Estimates for ideal, clean interfaces

## rhombohedral Bi(0001) on top of rhombohedral Sr$_{3}$P$_{2}$O$_{8}$(0001)
surrogate r2SCAN+rVV10 results
remark: this method failed a lab check: work of separation
interfacial work of separation: 0.27 J/m2

## W(110) (Im-3m) on top of cubic Pd$_{13}$Te$_{3}$(111)
surrogate r2SCAN+rVV10 results
interfacial work of separation: 4.3 J/m2